Estimates for ideal, clean interfaces

formula, functional, remark, work of separation [J/m²]
L12 trinickel silicide (111)/hexagonal terbium(10-11), estimated r2SCAN+rVV10, -, 3.37
Y(0001) on HfO2(001) (tetragonal zirconia structure), estimated r2SCAN+rVV10, this method failed a lab check: a work of adhesion's change between two substrates, 2.2
cubic YPt3(110)/α-V2C(110), estimated r2SCAN+rVV10, -, 5.68
rhombohedral barium hexafluorotitanate (01-12)/monoclinic HZO(001) [ferroelectric hafnia (100)], estimated r2SCAN+rVV10, -, 1.16
body-centered tetragonal indium(101)/α-SeO2(100), estimated r2SCAN+rVV10, this method failed a lab check: work of separation, 0.52
cubic Ca3BiN(100)/cubic boron arsenide (100), estimated r2SCAN+rVV10, -, 2.14
cubic HoTl(111)/L12 VIr3(100), estimated r2SCAN+rVV10, -, 3.97
I-43m Pd16S7(110) on P-4m2 HgCdTe2(100) [zincblende (110)], estimated r2SCAN+rVV10, this method failed a lab check: work of separation, 1.56